Surrogate-model predictions

At the surrogate HSE06 level, La on Hf's site next to interstitial K in monoclinic HfO2 (space group P21/c) shows a pair binding energy at total charge -2 of 0.14 eV.

According to ML-predicted HSE06, the N_O substitutional defect and the O interstitial on neighbouring sites in HfZrO4 (space group Pc) (an ordered alloy) has an energy gain upon N_O(+3) + O_i(0) → N_O–O_i(+3) of 2.44 eV.